Surrogate-model predictions

ML-estimated r2SCAN+rVV10 predicts that a tetragonal CoPt(100)/orthorhombic barium magnesium fluoride (010) stack (remark: this method failed a lab check: work of separation) has a work of separation (WoS) of 0.5 J/m^2.
ML-estimated r2SCAN+rVV10 predicts that a B2 TiTc(100)/orthorhombic dicalcium silicide (100) stack (remark: this method failed a lab check: work of separation) has a work of separation (WoS) of 2.16 J/m^2.
ML-estimated r2SCAN+rVV10 predicts that C2/m Ni3Sn4(100) on Pm-3m HoRh(110) has a work of separation (WoS) of 2.74 J/m^2.
ML-estimated r2SCAN+rVV10 predicts that F-43m TiPtGe(110) on Cmc21 BaMgF4(010) has a work of separation (WoS) of 1.15 J/m^2.
ML-estimated r2SCAN+rVV10 gives an orthorhombic strontium zinc oxide (001)/orthorhombic Ge2ON2(100) stack a work of separation (WoS) of 3.1 J/m^2.
ML-estimated r2SCAN+rVV10 gives a β′-TaRu(110)/monoclinic yttrium orthosilicate (10-1) stack (remark: this method failed a lab check: work of separation) a work of separation (WoS) of 1.64 J/m^2.
ML-estimated r2SCAN+rVV10 gives a cubic germanium telluride (100)/orthorhombic LaAsTe(101) stack a work of separation (WoS) of 0.52 J/m^2.
ML-estimated r2SCAN+rVV10 predicts that an orthorhombic Pd7Se4(010)/hexagonal NbAu2(10-10) stack has a work of separation (WoS) of 4.07 J/m^2.
ML-estimated r2SCAN+rVV10 predicts that P63/mmc Nb2AlC(0001) on P63/mmc Tb(0001) has a work of separation (WoS) of 3.27 J/m^2.
ML-estimated r2SCAN+rVV10 predicts that P63/mmc Sm(0001) on Fdd2 Sr3As4(010) (remark: this method failed a lab check: work of separation) has a work of separation (WoS) of 1.53 J/m^2.
ML-estimated r2SCAN+rVV10 gives a tetragonal tantalum arsenide (103)/rhombohedral sodium yttrium sulfide (10-11) stack (remark: this method failed a lab check: work of separation) a work of separation (WoS) of 0.72 J/m^2.
ML-estimated r2SCAN+rVV10 gives the interface between cerium(001) and hafnium oxide (001) (tetragonal zirconia type) (remark: this method failed a lab check: a work of adhesion's change between two substrates) an interfacial cleavage energy of 1.99 J/m^2.